Predictions of a model fitted to DFT for known or invented materials.

When a bismuth dopant on an arsenic site in As2Ga2Sr (P2/m) (in the growth that favours it most) is calculated with ML-r2SCAN with HSE06 band edges (remark: further charges may be stable), the defect formation energy E^f for a mid-gap Fermi level is 0.52 eV.
When TaRh3 on GaN(10-10) is calculated with ML-DFT (r2SCAN), the interfacial energy is 2.01 J m-2.
When a hafnium dopant on an indium site in BiIn4LiS8 (R3m) (in the growth that favours it most) is calculated with ML-r2SCAN+rVV10 with HSE06 band edges (remark: further charges may be stable), the defect formation energy E^f for a mid-gap Fermi level is -0.36 eV.
When Ru2Ti (P21/m) is calculated with ML-DFT (r2SCAN), the enthalpy of formation is -0.39 eV/atom.
We ran ML-r2SCAN+rVV10 with HSE06 band edges on a lanthanum vacancy defect in GeLa2Te4 (Pnma) (in the growth that favours it most) (remark: further charges may be stable) and found that its defect formation energy E^f for a mid-gap Fermi level is 1.17 eV.
When a tetragonal Rb2HgO2 (001)/tetragonal InGaP2 (100) [zincblende (110)] stack is calculated with ML-r2SCAN+rVV10 with HSE06 band edges, the valence band offset ΔE_v (positive if lower in the substrate) is 0.79 eV.
When FeP5Si3 (P4/nmm) is calculated with ML-r2SCAN+rVV10, the enthalpy of formation is -0.14 eV/atom.
We ran ML-r2SCAN+rVV10 on Hf11PdS24 (P-31m) (temperature: 300) and found that its direction-averaged phonon thermal conductivity of the isotopically pure crystal at 300 K from the Boltzmann transport equation with r2SCAN is 4.0 W/(m·K).
We ran ML-HSE06 with spin–orbit coupling on the junction between Hg0.5625Zn0.4375S0.5Se0.5 and Zn0.5Hg0.5S, pseudomorphic on GaAs(001) (remark: this method failed a lab check) and found that its valence band offset ΔE_v (positive if lower in the second layer) is 0.39 eV.
We ran ML-r2SCAN+U on BO6Ta2 (C2/m) and found that its effective mass of electrons is 1.80 m0.
When C20H40CuV6O8 (P-1) is calculated with ML-r2SCAN+rVV10, the hole effective mass is 23.2 m0.
When Hf5Ge3 on β-Ga2O3(001) is calculated with ML-r2SCAN with HSE06 band edges (remark: this method failed a lab check), the electron injection barrier is -0.06 eV.
We ran ML-r2SCAN with hybrid band edges on Si0.8Er0.2O1.9 in contact with ML MoS2 (remark: a learned potential made the glass; this method failed a lab check; 4f levels left out) and found that its conduction band offset ΔE_c (positive if lower in the semiconductor) is 2.85 eV.
We ran ML-r2SCAN+rVV10 on amorphous Si55Ti15H12C18 at 2.512 g/cm³ (remark: a learned potential made the glass) and found that its energy of formation from the elements is 0.04 eV/atom.
We ran ML-DD-r2SCANH with spin-orbit coupling on Al2Te6Zn3 (C2) and found that its estimated E_gap is 2.43 eV.
We ran ML-hybrid DFT (HSE06) on Ba11P10 (Immm) and found that its estimated E_gap is 1.07 eV.
When a Rh (001)/Hf-ended orthorhombic perovskite-structured SrHfO3 (010) stack is calculated with ML-r2SCAN+rVV10 with HSE06 band edges, the electron injection barrier is 2.93 eV.
When a (101)-oriented surface of AcCo2Fe2La3O12 (P1) (from the bulk band edges) is calculated with ML-r2SCAN+U, the E_vac − E_VBM is 4.70 eV.
When Cu5K5Lu4S20Tm6 (C2/c) is calculated with ML-DFT (r2SCAN), the hole effective mass is 1.22 m0.
When a (001)-oriented surface of Ca4PdZn (P4/mmm) is calculated with ML-DFT (r2SCAN), the surface formation energy is 0.52 J m-2.
We ran ML-r2SCAN+rVV10 with HSE06 band edges on a trigonal MgCl2 (0001)/monoclinic La2SiO5 (10-1) stack and found that its valence band offset ΔE_v (positive if lower in the substrate) is -2.18 eV.
We ran ML-RPBE on the (201) surface of CoRhGe (Pnma) and found that its CO adsorption energy (RPBE) is -1.69 eV.
When Au4Zn6Zr (P-6m2) is calculated with ML-DFT (r2SCAN), the enthalpy of formation is -0.26 eV/atom.
When V2PdCr (Immm) is calculated with ML-DFT-PBEsol, the modulus of rigidity is 75 GPa.